Estimates, from a fitted model

# ML-estimated heat of formation [eV/at.]; ML-estimated bulk modulus [GPa]; ML-estimated Debye temperature [K]; ML-estimated melting point [K]
GdBr0.1Cl2.9 = -2.59 38.6 219 930
Rb2SrP2O5 = -2.57 39.7 281 1182
Na3Ga4As3P2 = -0.50 42.6 273 1097
KSeTa = -0.87 37.1 189 1452
potassium magnesium chloride (KMgCl<sub>3</sub>) = -2.29 29.3 293 831
In<sub>5</sub>Br<sub>9</sub> = -0.91 12.8 115 533
CuAl<sub>2</sub>Se<sub>4</sub> (space group Fd-3m, #227) = -0.86 69 245 1266
Dy5As3 = -1.35 78 256 2286
Sn<sub>2</sub>La<sub>2</sub>Se<sub>7</sub> (space group Fd-3m, #227) = -1.30 59 219 1292
NiCdF<sub>4</sub> = -2.30 103 361 1305
Co<sub>2</sub>FeP = -0.41 210 444 1416
CrCl4 (space group P42/mnm) = -1.09 13.4 194 461
ClEu<sub>3</sub>O<sub>4</sub> = -3.31 105 315 2035
Ca4Ta2Tl3N9 = -0.77 91 312 1506
MgAu<sub>2</sub> = -0.43 108 188 1314
F<sub>4</sub>OY<sub>2</sub> = -4.34 115 438 1776
N<sub>2</sub>H<sub>8</sub>MoO<sub>4</sub> = -0.89 18.8 329 500
TlHoO<sub>3</sub> (space group Pnma, #62) = -2.36 153 319 1807
ZrPd0.97Pt0.03 = -0.69 135 242 1691
La<sub>2</sub>Sn<sub>2</sub>Se<sub>2</sub>O<sub>5</sub> = -2.50 98 331 1746
CoN<sub>0.876</sub>As<sub>2.044</sub> = -0.10 154 435 1224
SrDy2Ga4Sn2O14 = -2.65 159 450 1918
ZrP0.364N0.546 = -1.71 184 483 2526
Ir<sub>17</sub>Sr<sub>2</sub> (space group P6<sub>3</sub>/mmc, #194) = -0.09 261 324 2459